Surrogate-model predictions for known or invented materials:

ML-DD-RSH-CAM gives Se vacancy in TlLi2CsSe4 in Ama2 (remark: further charges may be stable) a (0/-1) charge transition level above the VBM of 1.99 eV.

ML-r2SCAN+rVV10 gives InCl3 (2L) (remark: this method failed a lab check) a work of separation of 0.170 J/m^2.

ML-PBEsol gives MoCoN3 in No. 148 an intrinsic resistivity at 300 K of 50 μΩ cm.

ML-HSE06 gives Na8Hf7Tc7SbN30 in R-3m an estimated energy band gap of 1.84 eV.

ML-HSE06 gives Lu2GdH3O3 in No. 119 an estimated energy band gap of 4.62 eV.

ML-r2SCAN+rVV10 predicts that the (101) surface plane of Ga4GeAs2S in No. 121 has an IP of 5.20 eV.

ML-r2SCAN0 gives Sr2HgB2O6 in No. 41 an optical permittivity ε_opt of 2.89.

ML-r²SCAN gives a Tl3Cu/a-HfSiO4 gate stack (remark: a learned potential made the glass) a work of separation W_sep without relaxation of 0.25 J/m^2.

an ML model of a dielectric-dependent hybrid with spin–orbit coupling gives La0.5Bi0.5Al0.75Sc0.25O3/LaAl0.5In0.5O3 on LSAT(001) (remark: this method failed a lab check) a valence-band edge of La0.5Bi0.5Al0.75Sc0.25O3 above that of LaAl0.5In0.5O3 of 0.49 eV.

ML-r2SCAN+rVV10 predicts that Be2RbKCl6 in No. 12 has an estimated energy band gap of 6.32 eV.

ML-r²SCAN gives a-SiO2/a-HfO2 (oxide layer: 75% Ba + 25% Be) (remark: a learned potential made the glass; this method failed a lab check; the HfO2 is largely crystalline) a threshold voltage shift of -1.161 V.

ML-r²SCAN predicts that Se in Ru at 600 K has a free energy change per solute atom on segregation from the bulk to grain boundaries of -1.23 eV.

ML-HSE06 gives RbKOHCl in No. 11 an optical permittivity ε_opt of 2.20.

ML-r2SCAN+rVV10 gives cubic V3Si(100) grown on hexagonal SrIn2P2(0001) (remark: this method failed a lab check) a work of separation of 2.64 J/m^2.

ML-HSE06 predicts that As–S glass (45 at.% As and 55 at.% S) (remark: a learned potential made the glass) has an estimated energy gap excluding band tails of 2.58 eV.

ML-r2SCAN+rVV10 gives F-43m InSb(110) on Fm-3m BaTe(100) (remark: this method failed a lab check) a work of separation of 0.33 J/m^2.

ML-r2SCAN+rVV10 with HSE06 band edges predicts that a cubic CsBr(110)/monoclinic MnPS3(001) junction has a valence-band edge of CsBr above that of MnPS3 of 0.55 eV.

ML-r2SCAN with hybrid band edges gives the interface between a-Al0.6La0.4O1.5 and GaN (remark: a learned potential made the glass; this method failed a lab check) a ΔE_c (Al0.6La0.4O1.5 minus GaN) of 2.17 eV.

an ML model of a dielectric-dependent hybrid with spin–orbit coupling gives KNb0.5Ta0.5O3/SrHfO3, pseudomorphic on AgNbO3(001) (remark: this method failed a lab check) a valence-band edge of KTa0.5Nb0.5O3 above that of SrHfO3 of 0.21 eV.

ML-r²SCAN predicts that Hf22Zn3Sb6Ru4 in No. 70 has an ω_p of 2.01 eV.

ML-r2SCAN+rVV10 predicts that amorphous B49Nb37Ti14 oxide (remark: a learned potential made the glass) has a ΔE_form of -2.74 eV per atom.

ML-HSE06 with spin–orbit coupling predicts that InP0.25As0.75/In0.625Al0.3125Ga0.0625As0.75P0.25, pseudomorphic on InP(001) (remark: this method failed a lab check) has a conduction-band edge of In0.625Al0.3125Ga0.0625As0.75P0.25 above that of InAs0.75P0.25 of 0.43 eV.

ML-HSE06 with spin–orbit coupling predicts that In0.125Al0.375Ga0.5P/Sn0.0625Ge0.9375, pseudomorphic on Al0.1875Ga0.8125P(001) (remark: this method failed a lab check) has a conduction-band edge of Ge0.9375Sn0.0625 above that of In0.125Al0.375Ga0.5P of -0.14 eV.

ML-r²SCAN gives the (201) surface plane of SnCu2Ca2 in No. 65 an E_surf of 0.79 J/m^2.

ML-r2SCAN+U and HSE06 gives MoLaSbO6 in No. 9 an optical permittivity ε_opt of 4.21.

ML-r²SCAN gives a dilute Ga dopant in A15 W a solution energy referenced to the solute's elemental chemical potential of 0.50 eV.

ML-HSE06 with spin–orbit coupling gives Al0.25In0.75P/Zn0.75Cd0.25S0.375Se0.625, pseudomorphic on GaAs(110) (remark: this method failed a lab check) a valence-band edge of In0.75Al0.25P above that of Zn0.75Cd0.25S0.375Se0.625 of 0.61 eV.

ML-r2SCAN+rVV10 gives Bi2Ge2S5 in No. 164 an average lattice thermal conductivity κ_L at room temperature without isotope scattering (Boltzmann transport equation, r2SCAN) of 1.60 W/mK.

an ML model of a dielectric-dependent hybrid with spin–orbit coupling predicts that β-Al1.25In0.25Ga0.5O3/β-Ga1.75Al0.25O3, pseudomorphic on β-Al0.5Ga1.5O3(001) (remark: this method failed a lab check) has a conduction-band edge of β-Al0.25Ga1.75O3 above that of β-Al1.25In0.25Ga0.5O3 of -0.45 eV.

ML-r2SCAN+rVV10 gives amorphous In46Ga21Sn18Zn15 oxide (remark: a learned potential made the glass) a ΔE_form of -1.79 eV per atom.

an ML model of a dielectric-dependent hybrid with spin–orbit coupling predicts that β-Al1.25In0.25Ga0.5O3/β-Ga1.5In0.5O3, pseudomorphic on β-Al0.75In0.5Ga0.75O3(010) (remark: this method failed a lab check) has a valence-band edge of β-Al1.25In0.25Ga0.5O3 above that of β-In0.5Ga1.5O3 of -0.15 eV.

ML-HSE06 with spin–orbit coupling gives Hg0.3125Cd0.6875S0.125Te0.875/Ga0.75Al0.25Sb, pseudomorphic on In0.3125Ga0.6875Sb(001) (remark: this method failed a lab check) a conduction-band edge of Al0.25Ga0.75Sb above that of Hg0.3125Cd0.6875S0.125Te0.875 of 0.49 eV.